| formula | space group | case | theory | remark | result |
|---|---|---|---|---|---|
| PbSnO3–SrHf0.25Ti0.75O3 heterointerface, coherently strained to (001)-oriented PrScO3 | - | - | an ML model of a dielectric-dependent hybrid+SOC | this method failed a lab check | conduction band discontinuity ΔEc (positive if higher in the second layer) 0.0 eV |
| Fe2Al2O5 | P-1 | (10-2) surface, from the bulk band edges | ML-DFT-HSE06 | - | ionization energy 4.7 eV |
| Cc Cu2SiS3(010) on P4/mmm K2PtCl4(111) | - | - | ML-r²SCAN+rVV10 | this method failed a lab check | work of separation per unit area 0.3 J m⁻² |
| Y4NiSe3 | No. 65 | - | ML-DFT-r2SCAN | - | predicted band gap 0.0 eV |
| K8Sr3Mg3Zn2As8 | P21 | Mg and Zn on each other's sites, charge: 0 | ML-DFT-r2SCAN | - | formation energy of a pair of neighbouring anti-site defects 0.1 eV |
| Zn2GeAs4 | No. 62 | Vac(Ge) | ML-DFT-HSE06 | further charges may be stable | (0/+1) defect level above the top of the valence band 0.2 eV |
| CsMgPO4 | No. 14 | (100) slab | ML-r²SCAN+U | - | surface energy σ 0.5 J m⁻² |
| ZrRhGe | No. 216 | - | ML-DFT-r2SCAN | - | bulk modulus K 153 GPa |